1. C7H4O2SeZn (C2/c): ML-r2SCAN+rVV10 shifted to the HSE06 gap direct contribution to the absorption coefficient at 589 nm 0 per μm
2. cesium hexabromobismuthate(III) (P42/m): ML-r2SCAN shifted to the HSE06 gap+SOC direct contribution to the absorption coefficient at 589 nm 0 per μm
3. Ge10H20MgO12 (P-1): ML-r2SCAN+rVV10 shifted to the HSE06 gap direct contribution to the absorption coefficient at 589 nm 0 per μm
4. PF5 (I4/m): ML-r2SCAN+rVV10 shifted to the HSE06 gap direct contribution to the absorption coefficient at 589 nm 0 per μm
5. IrSiS (P21): ML-r2SCAN shifted to the HSE06 gap direct contribution to the absorption coefficient at 589 nm 6 per μm
6. Ca2NpO2N2 (I4/mmm): ML-r2SCAN shifted to the HSE06 gap direct contribution to the absorption coefficient at 589 nm 4 per μm
7. PbYAuSe3 (Cmcm): ML-r2SCAN shifted to the HSE06 gap+SOC direct contribution to the absorption coefficient at 589 nm 13 per μm
8. Mg4GeSi (P4/mmm): ML-r2SCAN shifted to the HSE06 gap direct contribution to the absorption coefficient at 589 nm 2 per μm
9. Bi4Ti3S12 (C2): ML-r2SCAN shifted to the HSE06 gap direct contribution to the absorption coefficient at 589 nm 14 per μm
10. BaPuCrRhO6 (R3): ML-r2SCAN shifted to the HSE06 gap direct contribution to the absorption coefficient at 589 nm 4 per μm
11. LiZn2InS4 (I-42m): ML-r2SCAN+rVV10 shifted to the HSE06 gap direct contribution to the absorption coefficient at 589 nm 0 per μm
12. NiMgSn2O6 (Cmmm): ML-r2SCAN shifted to the HSE06 gap direct contribution to the absorption coefficient at 589 nm 0 per μm
13. Ca2MgAs2 (Cmc21): ML-r2SCAN+rVV10 shifted to the HSE06 gap direct contribution to the absorption coefficient at 589 nm 0 per μm
14. Hf3Mg2Zr3Zn4N12 (P-1): ML-r2SCAN shifted to the HSE06 gap direct contribution to the absorption coefficient at 589 nm 0 per μm
15. PtMoO5 (P21/c): ML-r2SCAN+rVV10 shifted to the HSE06 gap direct contribution to the absorption coefficient at 589 nm 1 per μm
16. Cs2RbBiF6 (Fm-3m): ML-r2SCAN shifted to the HSE06 gap direct contribution to the absorption coefficient at 589 nm 0 per μm
17. CdBi2SiAs4 (I-42m): ML-r2SCAN+rVV10 shifted to the HSE06 gap direct contribution to the absorption coefficient at 589 nm 31 per μm
18. Mn4BeCdO8 (P-1): ML-r2SCAN+U shifted to the HSE06 gap direct contribution to the absorption coefficient at 589 nm 0 per μm
19. Ba3Ce2(CO3)5F2 (C2/m): ML-r2SCAN+U shifted to the HSE06 gap direct contribution to the absorption coefficient at 589 nm 0 per μm
20. Fe12H14ZnF3O2 (P-1): ML-r2SCAN+rVV10 shifted to the HSE06 gap direct contribution to the absorption coefficient at 589 nm 2 per μm
21. Na2Bi2US4 (C2/m): ML-r2SCAN shifted to the HSE06 gap direct contribution to the absorption coefficient at 589 nm 2 per μm
22. In3ThCl7 (Cm): ML-r2SCAN+rVV10 shifted to the HSE06 gap direct contribution to the absorption coefficient at 589 nm 0 per μm
23. RaSn3Br8 (R-3m): ML-r2SCAN+rVV10 shifted to the HSE06 gap direct contribution to the absorption coefficient at 589 nm 0 per μm
24. LaMgInTe3 (P-1): ML-r2SCAN+rVV10 shifted to the HSE06 gap direct contribution to the absorption coefficient at 589 nm 2 per μm